Calculated results with some random noise added

When Y_La-Y_La in hexagonal La2O3 is calculated with approximate HSE06, the pair binding energy for neutral defects (> 0 is attractive) is -0.55 eV.